Estimated by a model fitted to DFT

Formula; Method; Remark; Work of separation [J m-2]
film of tetragonal BiOF (001) on cubic AlAs (100); estimated r2SCAN+rVV10; -; 0.8
film of cubic LaSb (100) on tetragonal LaOCl (001); estimated r2SCAN+rVV10; this method failed a lab check: work of separation; 0.3
P-6m2 LiPd(10-10) on Pa-3 CuS2(100); estimated r2SCAN+rVV10; -; 1.9
film of tetragonal TiAlN2 (001) [rock salt (100)] on tetragonal Co2B (211); estimated r2SCAN+rVV10; -; 3
film of rhombohedral BiFeO3 (11-20) on cubic Pr2O3 (110); estimated r2SCAN+rVV10; -; 1.8
film of tetragonal Ga2AsP (100) [zincblende (110)] on monoclinic PbTi3O7 (100); estimated r2SCAN+rVV10; -; 0.9
film of tetragonal Co2B (110) on cubic LaS (100); estimated r2SCAN+rVV10; -; 2.4
film of orthorhombic ScGe (001) on orthorhombic ZnSiN2 (010); estimated r2SCAN+rVV10; this method failed a lab check: work of separation; 2.1
film of hexagonal Ti (10-10) on hexagonal Ni3N (10-11); estimated r2SCAN+rVV10; -; 5.5
Cmcm CrB(111) on Pbam Ca2SnO4(101); estimated r2SCAN+rVV10; this method failed a lab check: work of separation; 1.5
P63/mmc Zr(0001) on Pm-3m HfRu(110); estimated r2SCAN+rVV10; -; 4.1
film of cubic CoGa (110) on orthorhombic LaYO3 (001); estimated r2SCAN+rVV10; this method failed a lab check: work of separation; 1.2
film of cubic LaMg (100) on cubic CoAl2O4 (100); estimated r2SCAN+rVV10; this method failed a lab check: work of separation; 3.5
film of cubic Th (111) on rhombohedral RbNdS2 (0001); estimated r2SCAN+rVV10; this method failed a lab check: work of separation; 0.2
film of cubic VTc (110) on orthorhombic YAlO3 (100); estimated r2SCAN+rVV10; this method failed a lab check: work of separation; 2.2
Cmcm Hf3AlN(001) on R3m MoS2(0001); estimated r2SCAN+rVV10; this method failed a lab check: work of separation; 1.7
Fd-3m LiGa(110) on Fm-3m Mg2Si(110); estimated r2SCAN+rVV10; this method failed a lab check: work of separation; 1.6
Pnnm CrB4(100) on Fm-3m BaO(100); estimated r2SCAN+rVV10; this method failed a lab check: work of separation; 2.1
P6222 TaGe2(0001) on Pnma MgB4(100); estimated r2SCAN+rVV10; this method failed a lab check: work of separation; 1.9
Bi (0001) coating on MoSi-terminated Mo3Si (001); estimated r2SCAN+rVV10; this method has passed no lab check, and failed one on pairs that react; 1.5
film of cubic Ni (100) on orthorhombic TaNi3 (010); estimated r2SCAN+rVV10; -; 4.5
film of orthorhombic BaPd (010) on tetragonal In (001); estimated r2SCAN+rVV10; -; 1.3
I4/mcm Cr5B3(001) on I-42m Cu2ZnGeSe4(001); estimated r2SCAN+rVV10; this method failed a lab check: work of separation; 3.4
film of tetragonal InGaP2 (100) [zincblende (110)] on cubic NaCl (100); estimated r2SCAN+rVV10; -; 0.3
film of cubic ThN (100) on cubic ZrN (100); estimated r2SCAN+rVV10; -; 1.5
film of hexagonal Tl (0001) on hexagonal Lu (10-10); estimated r2SCAN+rVV10; -; 2
film of cubic ScAs (100) on cubic SnTe (111); estimated r2SCAN+rVV10; this method failed a lab check: work of separation; 0.5
film of rhombohedral Y2C (0001) on tetragonal BaMoO4 (101); estimated r2SCAN+rVV10; this method failed a lab check: work of separation; 1.7
film of rhombohedral Ti5Al2C3 (0001) on cubic TiN (100); estimated r2SCAN+rVV10; -; 3
film of orthorhombic Ru5Si3 (010) on tetragonal Sn (110); estimated r2SCAN+rVV10; -; 2.9
film of orthorhombic Ba2ZnAs2 (010) on rhombohedral BaNiF6 (11-20); estimated r2SCAN+rVV10; -; 2
film of orthorhombic Sr2Sn (001) on rhombohedral NaInSe2 (10-14); estimated r2SCAN+rVV10; -; 0.9